Estimated by a model fitted to DFT

Q: What does ML-HSE06 give for Sb_Zr–v_O in hafnium zirconium oxide (HfZrO₄) (space group Pc) (modeled as an ordered alloy)?
A: The E_bind for neutral pair from neutral constituents (positive = bound) is 1.68 eV.

Task: estimate the ML-HSE06 result for Al on Hf's site next to B on Hf's site in monoclinic HfO2 (space group P21/c).
Answer: E_bind for (Al_Hf–B_Hf) (q = -4) formed from Al_Hf (q = -1) + B_Hf (q = -3) (positive = bound) -0.07 eV

Task: estimate the ML-estimated HSE06 result for Fe_Al–Ti_Al in corundum (Al₂O₃).
Answer: E_bind for neutral pair from neutral constituents (positive = bound) 0.62 eV

Task: estimate the ML-HSE06 result for S on Ge's site next to Ti on Ge's site in diamond-cubic Ge (space group Fd-3m).
Answer: E_bind for neutral pair from neutral constituents (positive = bound) 0.8 eV

Q: What does estimated HSE06 give for C on Si's site next to Na on Si's site in alpha-quartz SiO2 (space group P3221)?
A: The E_bind for (C_Si–Na_Si) (q = -2) formed from C_Si (q = 0) + Na_Si (q = -2) (positive = bound) is 1.46 eV.

Task: estimate the ML-estimated HSE06 result for a vacancy of In next to a vacancy of In in bixbyite In2O3 (space group Ia-3).
Answer: E_bind for (v_In–v_In) (q = -3) formed from v_In (q = -3) + v_In (q = 0) (positive = bound) 1.02 eV

Task: estimate the ML-predicted HSE06 result for Hf_Ga–Hf_Ga in α-GaN.
Answer: E_bind for neutral pair from neutral constituents (positive = bound) -0.17 eV

Q: What does ML-HSE06 give for the complex formed by substitutional Cu on the B site and As on the B site in zinc blende boron monoarsenide (remark: shallow levels aren't counted)?
A: The (+1/0) level relative to the valence band maximum is 0.44 eV.